According to ML-DFT-r2SCAN, LiHfON (P4/mmm) has a predicted energy band gap of 0.80 eV. At the ML-r²SCAN+rVV10 level, Ba3LaAsSe3 (I-43m) shows a predicted energy band gap of 1.25 eV. According to ML-r²SCAN+U+rVV10, NiGa2CrO6 (C2/c) has a predicted energy band gap of 0.48 eV. At the ML-r²SCAN+rVV10 level, Ni20H20Br4I2N4 (P-1) shows a predicted energy band gap of 0.00 eV. According to ML-DFT-r2SCAN, W12N12H (P-6m2) has a predicted energy band gap of 0.00 eV. At the ML-vdW-DF-cx level, Sc3Ta3Mn27Ni16Pd (Cmmm) shows a predicted energy band gap of 0.00 eV. At the ML-DFT-r2SCAN level, Ag3AlF8 (P1) shows a predicted energy band gap of 0.24 eV. At the ML-r²SCAN+U level, CaNi14FeO16 (P4/mmm) shows a predicted energy band gap of 2.06 eV.